Within ML-hybrid DFT (HSE06), orthorhombic Sr₂MgAlN₃ (P2₁2₁2₁) is found to have an ε_inf of 5.03.

Within ML-hybrid DFT (HSE06), the (100) face of monoclinic Ba₂Mg(VO₄)₂ (C2/m) (from the bulk band edges) is found to have an IP of 6.83 eV.

tetragonal Be₄Se₃SO₁₆ (P4) was studied in ML-DFT (r2SCAN) (remark: without LO-TO splitting), where its highest phonon wavenumber at q = 0 (without LO–TO splitting) equals 1206 cm^-1.

F-43m BeTe(110) on R-3m NaYS2(10-14) was studied in ML-r2SCAN+rVV10 with HSE06 band edges, where its valence band offset of BeTe with respect to NaYS₂ equals 1.56 eV.

Within ML-r2SCAN+rVV10, the (112) face of tetragonal V₃NbO₁₀ (P4/n) is found to have an IP of 8.13 eV.

monoclinic Mn₃Be₄Si₂S₁₁ (P2₁) was studied in ML-hybrid DFT (HSE06), where its ε_inf equals 5.15.

Within ML-DFT (r2SCAN), the (100) surface of Ni7As4 (Imm2) is found to have a workfunction of 4.93 eV.

Within ML-r2SCAN+rVV10, the (010) face of monoclinic Na₄LaSi₂Se₆ (C2) is found to have a surface energy per unit area of 0.49 J m-2.